Surrogate-model predictions

## CoSn(0001) (P6/mmm) on Ge(111) (Fd-3m)
ML-r²SCAN+rVV10 results
remark: this method failed a lab check: work of separation
work of separation: 2.6 J/m²

## BaZnOS(011) (Cmcm) on Ag2BaSnSe4(001) (I222)
ML-r²SCAN+rVV10 results
work of separation: 0.6 J/m²

## Co2FeSi(111) (Fm-3m) on Ca4Bi2O(001) (I4/mmm)
ML-r²SCAN+rVV10 results
remark: this method failed a lab check: work of separation
work of separation: 1.8 J/m²

## YSi(001) (Cmcm) on ThN(100) (Fm-3m)
ML-r²SCAN+rVV10 results
work of separation: 1.5 J/m²

## Nb3Ge(100) (Pm-3n) on Ba3Nb2O8(0001) (R-3m)
ML-r²SCAN+rVV10 results
remark: this method failed a lab check: work of separation
work of separation: 1.1 J/m²

## PaN(111) (Fm-3m) on SrPd5(0001) (P6/mmm)
ML-r²SCAN+rVV10 results
work of separation: 5 J/m²

## Be(10-10) (P63/mmc) on RbLuSe2(10-14) (R-3m)
ML-r²SCAN+rVV10 results
remark: this method failed a lab check: work of separation
work of separation: 0.7 J/m²

## Cmcm BaZnOS(010) on I-42d MgSiAs2(101)
ML-r²SCAN+rVV10 results
work of separation: 0.7 J/m²

## InS(100) (Pnnm) on BaO2(001) (I4/mmm)
ML-r²SCAN+rVV10 results
work of separation: 0.3 J/m²

## CaIr2P2(0001) (P3221) on SrIn2O4(100) (Pnma)
ML-r²SCAN+rVV10 results
work of separation: 2.3 J/m²

## TiTc(110) (Pm-3m) on CuGaSe2(101) (I-42d)
ML-r²SCAN+rVV10 results
remark: this method failed a lab check: work of separation
work of separation: 2.2 J/m²

## CrB4(101) (Pnnm) on Th(100) (Fm-3m)
ML-r²SCAN+rVV10 results
work of separation: 3 J/m²

## TiC(100) (Fm-3m) on NaInS2(10-11) (R-3m)
ML-r²SCAN+rVV10 results
remark: this method failed a lab check: work of separation
work of separation: 0.4 J/m²

## TiSi2(001) (Cmcm) on Ta2O5(111) (C2/c)
ML-r²SCAN+rVV10 results
remark: this method failed a lab check: work of separation
work of separation: 1.2 J/m²

## Ag(001) on Y-ended YB2(0001) (aluminium diboride structure)
ML-r²SCAN+rVV10 results
remark: this method has passed no lab check, and failed one on pairs that react
work of separation: 2.4 J/m²

## AlTaO4(010) (Pbcn) on AlP(110) (F-43m)
ML-r²SCAN+rVV10 results
work of separation: 0.7 J/m²

## P-31c Ti6O(0001) on P63/mmc Ti2AlC(0001)
ML-r²SCAN+rVV10 results
work of separation: 4.5 J/m²

## Im-3m Mo(110) on Cmme Pb2OClF(111)
ML-r²SCAN+rVV10 results
remark: this method failed a lab check: work of separation
work of separation: 1.6 J/m²

## Fd-3m MgIn2S4(100) on I41/a HfGeO4(001)
ML-r²SCAN+rVV10 results
work of separation: 0.4 J/m²

## Ge(110) (Fd-3m) on PdS2(001) (Pbca)
ML-r²SCAN+rVV10 results
work of separation: 0.5 J/m²

## YZn(100) (Pm-3m) on Rh(110) (Fm-3m)
ML-r²SCAN+rVV10 results
work of separation: 5 J/m²

## YGe(010) (Cmcm) on YCuS2(100) (Pnma)
ML-r²SCAN+rVV10 results
remark: this method failed a lab check: work of separation
work of separation: 1.1 J/m²

## I-42d ZnSnAs2(110) on P63/mmc BN(0001)
ML-r²SCAN+rVV10 results
work of separation: 0.3 J/m²

## Rh(111) (Fm-3m) on HfB2(11-20) (P6/mmm)
ML-r²SCAN+rVV10 results
work of separation: 5.3 J/m²

## ScB12(111) (Fm-3m) on LiNbO2(0001) (P63/mmc)
ML-r²SCAN+rVV10 results
remark: this method failed a lab check: work of separation
work of separation: 1.5 J/m²

## NbSe2(0001) (P63/mmc) on AgCuS(110) (Cmcm)
ML-r²SCAN+rVV10 results
remark: this method failed a lab check: work of separation
work of separation: 0.6 J/m²

## Sr(111) on ZrN(110) (rock salt structure)
ML-r²SCAN+rVV10 results
remark: this method has passed no lab check, and failed one on pairs that react
work of separation: 1.9 J/m²

## Pt3Sn(111) on Ti-ended CaTiO3(010) (orthorhombic perovskite structure)
ML-r²SCAN+rVV10 results
remark: this method failed a lab check: a work of adhesion's change between two substrates
work of separation: 1.3 J/m²

## P63/mmc AlTi4N3(0001) on P-3m1 CaMg2As2(0001)
ML-r²SCAN+rVV10 results
remark: this method failed a lab check: work of separation
work of separation: 1.9 J/m²

## SrGa4(103) (I4/mmm) on Cr2AlC(10-10) (P63/mmc)
ML-r²SCAN+rVV10 results
work of separation: 1.7 J/m²

## TiAl(101) deposited on IrSi(011)
ML-r²SCAN+rVV10 results
remark: this method has passed no lab check, and failed one on pairs that react
work of separation: 3.4 J/m²

## TbN(100) (Fm-3m) on BaO2(001) (I4/mmm)
ML-r²SCAN+rVV10 results
work of separation: 1.2 J/m²